At the ML-r2SCAN+rVV10 level, a (111)-oriented thortveitite-type Cd2V2O7 surface shows a specific surface energy of 0.83 J/m^2.